Machine-learning estimates, not calculations

According to ML-estimated HSE06, a vanadium substitutional on silicon adjacent to an interstitial copper atom in 4H-silicon carbide [P63mc] has a binding energy of the complex ((vanadium_Si–Cu_i)²⁺ from vanadium_Si⁺ + Cu_i⁺, isolated defects minus complex) of 0.22 eV.

According to surrogate HSE06, a complex of an extra Cu atom between lattice sites and substitutional N on the O site at nearest-neighbour separation in polar orthorhombic HfO2 [Pca21] has a binding energy for all-neutral constituents of 3.98 eV.